crystal & functional & remark & result \\
\hline
Pnma YCrO3(100) on Pn-3m SiC2N4(110) & ML-r2SCAN+rVV10 with HSE06 band edges & - & conduction-band offset (YCrO$_{3}$ minus SiC$_{2}$N$_{4}$) -0.51 eV \\
CsF(110) grown on BaTiSi$_{3}$O$_{9}$(0001) & ML-r2SCAN+rVV10 with HSE06 band edges & - & conduction-band offset (CsF minus BaTiSi$_{3}$O$_{9}$) 1.72 eV \\
Rb$_{2}$O(110) grown on RbH(100) & ML-r2SCAN+rVV10 with HSE06 band edges & - & conduction-band offset (Rb$_{2}$O minus RbH) -0.14 eV \\
NdOBr(001) grown on ZnAl$_{2}$O$_{4}$(100) & ML-r2SCAN+rVV10 with HSE06 band edges & 4f levels left out & conduction-band offset (NdOBr minus ZnAl$_{2}$O$_{4}$) 0.70 eV \\